| Crystal | Symmetry | Case | Theory | Ionization potential (IP) [eV] |
|---|---|---|---|---|
| As1 Be1 Ga1 Te1 | P3m1 | (11-20) surface plane | ML-r2SCAN+rVV10 | 5.26 |